Estimated by a model fitted to DFT

## alpha-Al2O3 (R-3c), Ta on Al's site next to interstitial vanadium (V, which isn't a vacancy)
ML-estimated HSE results
remark: shallow levels aren't counted
(0/−) acceptor level above the valence band: 6.83 eV

## monoclinic HfO<sub>2</sub>, complex of an yttrium dopant on a hafnium site and a selenium dopant on an oxygen site
ML-HSE results
remark: shallow levels aren't counted
(5+/3+) transition level above the valence band: 0.98 eV

## zinc-blende AlAs (F-43m), complex of an iron dopant on an aluminum site and a carbon dopant on an aluminum site
ML-HSE results
remark: shallow levels aren't counted
(0/2−) transition level above the valence band: 1.95 eV

## InGaZnO<sub>4</sub> (P2/m), complex of an interstitial iron atom and a hafnium dopant on a gallium site, an ordered alloy
ML-estimated HSE results
remark: shallow levels aren't counted
(4+/3+) transition level above the valence band: 0.34 eV